The (100) face of PbCr [Fm-3m] was studied in ML-PBEsol, where its electron work function equals 4.1 eV. Within ML-r2SCAN, the (110) face of Fe4MoHf [F-43m] is found to have an electron work function of 4.1 eV.